monoclinic In8IrLa2 (C2) by ML-r²SCAN => bulk modulus 64 GPa
ZrRu(110) [Pm-3m]/LaAlO3(0001) [R-3c] contact by ML-r2SCAN+rVV10 with HSE06 band edges (remark: this method failed a lab check) => n-SBH 1.03 eV
amorphous La67Lu17Hf8Y8 oxide by ML-r2SCAN+rVV10 (remark: a learned potential made the glass) => Young modulus 88 GPa
orthorhombic CuNa2BrCl2 (Cmc21) by ML-r2SCAN+rVV10 => effective hole mass 8.2 m0
RbK2LiBaCa3F12 (Cmcm) by ML-r2SCAN+rVV10 => shear modulus μ 28.5 GPa
CaCdPbF6 (P42/mnm) by ML-r2SCAN+rVV10 => electron effective mass 0.90 m0
amorphous SiO2-Al2O3-Sc2O3 (28.5 mol% Al2O3 and 10.4 mol% Sc2O3, balance SiO2) by ML-r²SCAN (remark: a learned potential made the glass) => estimated band gap including tail states 4.31 eV
BaTi4O9 (Pmmn), interstitial H by an ML model of the study of a defect (r2SCAN, against HSE06's band edges) (remark: further charges may be stable) => ΔE_f of the defect at midgap under optimal growth conditions for its formation -0.15 eV